According to ML-r²SCAN, the (010) surface of LuCrB4 in Pbam has a work function of 4.5 eV.

At the ML-r²SCAN level, CuAuSr₂ (103) in P4/mmm, no. 123 shows a surface energy of 0.6 J/m2.